Values estimated by a neural network for known or invented materials (not calculations):

LuZrO3I (R3m, no. 160) | ML-r2SCAN | estimated E_gap 2.50 eV
Cu2ZnSiTe2S2 (C2) | ML-r2SCAN | r2SCAN-BTE orientationally averaged lattice thermal conductivity at 300 K in the isotopically pure limit 5.8 W m-1 K-1